Estimated by a model fitted to DFT

With surrogate HSE06, we obtain for P on the Ge site next to an extra, interstitial Na atom in germanium a fixed-charge binding energy for P_Ge(+1) + Na_i(+1) + 2 e⁻ → P_Ge–Na_i(0) of 0.09 eV.
Calculations on an interstitial Cu atom and one H atom in an interstitial position side by side in silicon with ML-predicted HSE06 yield a binding energy associated with Cu_i(+1) + H_i(+1) → Cu_i–H_i(+2) of -0.21 eV.
Calculations on Ge at a Zr site beside a Ba_Zr substitution in monoclinic ZrO2 [P21/c] with ML-HSE06 yield an energy released by the reaction Ba_Zr(-2) + Ge_Zr(0) → Ba_Zr–Ge_Zr(-2) of 0.92 eV.
With ML-estimated HSE06, we obtain for a K interstitial beside Si in place of one Hf atom in polar orthorhombic HfO2 a binding energy at E_F = the host's own trapped hole's level of 0.25 eV.
Calculations on the 1NN complex of an interstitial K atom with the H_i defect in theta-Al2O3 with ML-HSE06 yield a binding energy (attraction positive) for H_i(+1) + K_i(+1) → H_i–K_i(+2) of -0.35 eV.